Estimates, from a fitted model

Each compound, then its ML-estimated volume per atom [Å³]
SrSc2O4 (strontium scandate): 12.64
Ca2SnH8O8: 9.20
SnSeO4: 14.46
Ba3Zn3SeP2O14: 14.35
Pr7InGe12Co4: 20.4
CaAlCl5: 27.6
LiH4Hg4PO5: 14.11
NiC20N2F28: 12.76
Te3O: 26.6
EuGaAs2: 24.8
MgTe5H4N2O5: 16.80
cubic H13P4Cl3N10 (Fm-3m): 11.28
La2CoIr0.87Ti0.13O6: 12.34
GeH12Ru4O3: 8.23
PdSe3: 21.8
ScInRu2: 16.36
NaCdSb: 27.0
CuClLaMo2O7: 16.00
Na4Te3P4O18: 13.17
RbH8O4Cl: 11.51
CsGdV4O12: 15.98
LiReF6: 13.79
tetragonal SrFeRuAs2O7 (I41/a): 13.60
YbBr2.8Cl0.2: 32.1
Na3ErSc4V2O14: 12.22
Rb3TlI6 (P21/c): 46.8
Er2CuAl4O10 (P21/c): 10.20
Li3Ca9Ta7O28: 12.17
LiRh2: 14.47
tetragonal Na2Ca2Ta3S10 (I4/mmm): 22.0
RbBiO4S4B4: 18.80
Y5Cu3Rh3: 20.1